Machine-learning estimates, not calculations

calcium fluoride (CaF2) (Fm-3m, cubic), B-Ti pair (B_{Ca}–Ti_{Ca}) | estimated HSE06 (remark: shallow levels aren't counted) | E(-1/-2) - E_VBM: 9.05 eV